Estimates, from a fitted model

# ML-estimated atomic volume [Å³]; ML-estimated formation enthalpy [eV/atom]; ML-estimated linear thermal expansion coefficient [10⁻⁶/K]; ML-estimated highest phonon frequency ω_max [cm^-1]; ML-estimated total thermal conductivity [W/(m K)]
Ba3SrTe4 is 41 -2.00 15.0 122 2.67
La<sub>2</sub>Fe<sub>5</sub>H<sub>9</sub>C<sub>4</sub>O<sub>15</sub> (Cc, no. 9) is 10.6 -1.52 13.2 2725 1.95
CaMgCoP<sub>2</sub>H<sub>3</sub>O<sub>10</sub> is 9.9 -2.31 11.5 2339 2.42
EuS<sub>2</sub>BrO<sub>8</sub>F<sub>4</sub> is 15.0 -1.72 21.9 1270 1.63
Cr<sub>2</sub>MnS<sub>6</sub> (P4<sub>2</sub>/mnm, no. 136) is 17.2 -0.77 11.3 429 4.98
HfScGa is 20 -0.55 10.4 254 10.3
Ni<sub>2</sub>Ge<sub>2</sub>Sn is 15.7 -0.26 13.9 271 40.1
CsV2I3O13 is 16.2 -1.25 21.7 971 1.05
Ce<sub>4</sub>Zr<sub>3</sub>O<sub>4</sub> is 18.6 -2.38 10.2 386 9.1
HfTi6Al8C13 is 10.8 -0.60 7.7 802 20.8
RbGdHg<sub>4</sub>Te<sub>3</sub>S<sub>3</sub> is 30 -0.74 15.9 303 0.391
BaNa2H6Br2O4 (C2/c) is 14.7 -1.60 26.9 3018 1.24
Cd<sub>2</sub>BN<sub>2</sub>Cl is 15.9 -0.63 10.0 1479 3.57
Rb<sub>2</sub>CoTe<sub>2</sub> is 37 -0.81 27.3 235 0.97
Pt<sub>8</sub>H<sub>4</sub>ClBOS is 12.9 -0.25 13.2 1606 13.1
La<sub>4</sub>MgPd is 31 -0.37 13.7 179 0.78
Rb<sub>6</sub>I<sub>4</sub>O is 42 -1.57 35.1 219 0.62
Na2TeMoO6 is 14.6 -1.85 22.2 928 1.45
Rb<sub>2</sub>Ca<sub>3</sub>Se<sub>4</sub>O<sub>12</sub> (P2<sub>1</sub>/c, no. 14) is 17.3 -1.98 23.1 841 1.39
Sr<sub>4</sub>As<sub>2</sub>S is 30 -1.57 15.8 279 1.17
Cs<sub>2</sub>S<sub>4</sub>W<sub>4</sub>O<sub>25</sub> is 14.8 -1.86 15.4 1333 2.21
Ga<sub>30</sub>H<sub>18</sub> is 14.7 0.01 20.4 1372 20.8
Mg7Sb10Br8O18 is 18.9 -1.85 15.7 674 1.78
Tl<sub>2</sub>CuH<sub>12</sub>Cr<sub>2</sub>O<sub>14</sub> is 9.9 -1.15 16.8 2968 1.49